These calculated values have been blurred a little, so none is exact.

For a system consisting of N replacing Ge or Si at the interface between Ge and the Si(001) substrate (1.69×10¹⁴ per cm²) (remark: another sort of site lies lower), the approximate HSE06 interfacial segregation energy (Si bulk reference) is about -0.07 eV.
If approximate r2SCAN is used for Mn migration by the vacancy mechanism in Al (Fm-3m, fcc, on Al's site, paired with a vacancy of Al), the resulting E_form(vacancy) is 1.14 eV.
If approximate r2SCAN is used for diffusion of the Zr_{Y}-Va_{Y} complex in rhombohedral YOF (yttrium oxyfluoride) (R-3m, rhombohedral, q = -2) (remark: In r2SCAN the search met a form with two or more host atoms on other elements' sites, 3.0 eV under the path's top), the resulting migration barrier within the (0 0 1) plane is about 3.5 eV.
Going by approximate HSE06 (VASP, unrelaxed, spin: True), the ΦBn shift for aluminum replacing silicon at site 1 (surrounded by 1 Ti and 4 Si) in atomic plane 1 of sample 23 of an amorphous Ti0.50Si0.50 contact on silicon should be 0.0 eV.
Using approximate r2SCAN (VASP, relaxed, force limit: 0.01, spin orbit: False), we find that the E_seg (bulk → site) for the tin impurity occupying silicon site 1 in plane 4, surrounded by 4 Si, at an amorphous Mo0.33Si0.67 contact on silicon (sample 3) is 0.63 eV.
Turning to F on O's site next to Hf on Al's site in theta-Al2O3 (C2/m), the approximate r2SCAN metastable ε(1+/0) − Ev amounts to about 4.0 eV.
Entry for the complex formed by N-site S and Al-site Zr in AlN (aluminum nitride): approximate HSE06 Eb for neutral pair from neutral constituents (positive means attraction) = about 1.6 eV.
When the complex formed by Sn-site Ga and O-site N in tetragonal rutile tin dioxide is treated with approximate HSE06, the Eb for neutral pair from neutral constituents (positive means attraction) is 0.49 eV.
For the valence band discontinuity ΔEv (positive if higher in the film) of Pnnm RuAs2(101) on I-42m Cu2CdSnTe4(001), approximate r2SCAN+rVV10 with HSE06 band edges yields -0.04 eV.
Approximate r2SCAN | Ti on Zr's site next to Y on Zr's site in monoclinic ZrO2 (P21/c) | ΔE relative to the closest pair (lowest found, q = -1, d = 4.56 Å) | about 0.05 eV
Method: approximate HSE06; property: Eb for neutral pair from neutral constituents (positive means attraction); structure: the complex formed by Bi on a lattice site and Zn on a lattice site in Si (silicon); value: 1.7 eV.
The table lists the approximate HSE06 Ec − ε(1−/2−) for C on O's site next to Zr on Al's site in alpha-Al2O3 (R-3c) (remark: C_O–Zr_Al(-2) is lower with its parts further apart; C_O–Zr_Al(-2) has rearranged away from the named sites; the host may rearrange around C_O–Zr_Al(-2)) as 0.51 eV.
